crystal & symmetry & functional & bulk modulus [GPa] \\
\hline
V2Cr4P4O21 & Pnma & ML-r²SCAN+U & 136 \\
Dy$_3$TaNiGe$_3$Ru$_3$ & P1, no. 1 & ML-r²SCAN & 140 \\
Ti$_4$Al$_9$Cr$_2$Si$_3$ & C222, no. 21 & ML-r²SCAN & 121 \\
NbTe$_6$ & C2/m, no. 12 & ML-r²SCAN+D4 & 21 \\
HgMg5O6 & C2/m & ML-r²SCAN & 157 \\
La3Ir2Pd2Si4 & Immm & ML-r²SCAN & 123 \\
Ba$_2$LaYS$_4$ & P2/m, no. 10 & ML-r²SCAN+rVV10 & 68 \\
CdPdO$_3$ & R-3, no. 148 & ML-r²SCAN & 163 \\
SmCrO$_4$Cl & Pma2, no. 28 & ML-r²SCAN+rVV10 & 62 \\
CoRhGa2 & Fm-3m & ML-r²SCAN & 185 \\
BaNiCuF6 & P21 & ML-r²SCAN & 66 \\
Sb5GaSe8 & F-43m & ML-r²SCAN & 39 \\
CaScGa & P4/nmm, no. 129 & ML-r²SCAN & 46 \\
KHTeOF4 & P21 & ML-r²SCAN & 19 \\
Tm2Zn3GaBAs3 & Amm2 & ML-GGA-PBEsol & 86 \\
Hf$_4$Zr$_2$Zn$_9$SbPd$_6$ & Amm2, no. 38 & ML-r²SCAN & 137 \\
Bi3SbS6 & R-3m & ML-r²SCAN+rVV10 & 35 \\
Y$_3$Ru$_3$Ga & Cmcm, no. 63 & ML-r²SCAN & 113 \\
Mg$_2$FeGeP$_6$ & P2$_1$, no. 4 & ML-r²SCAN+rVV10 & 95 \\
NaLu$_7$ZrSi$_9$ & Cmcm, no. 63 & ML-GGA-PBEsol & 87 \\
Ca$_3$Ga$_{12}$Sn & P4/mmm, no. 123 & ML-r²SCAN & 52 \\
Th$_4$Fe$_2$SnGe$_4$ & C2/m, no. 12 & ML-r²SCAN & 94 \\
Li$_4$La$_{14}$Si$_7$ & F-43m, no. 216 & ML-r²SCAN & 42 \\
ordered Mg$_{0.5}$Hg$_{0.5}$S & P-4m2, no. 115 & ML-r²SCAN+rVV10 & 61 \\
AlSb(BO3)2 & R-3 & ML-r²SCAN & 178 \\
LiScSi$_2$O$_6$ & Pbca, no. 61 & ML-r²SCAN & 107 \\
Sr2InO3Cl & P4/nmm & ML-r²SCAN+rVV10 & 76 \\
SnSc$_4$SbS$_2$ & P2/m & ML-r²SCAN & 80 \\
Zr$_3$MnCu$_2$Rh$_6$ & Fm-3m, no. 225 & ML-r²SCAN & 189 \\
La$_4$Al$_2$GaAs & P6$_3$/mmc, no. 194 & ML-r²SCAN & 54 \\
Pd6Cu2Ag & Fmmm & ML-GGA-PBEsol & 182 \\
Ba$_6$Hf$_5$TaSe$_{17}$N & Pmmm, no. 47 & ML-r²SCAN & 58 \\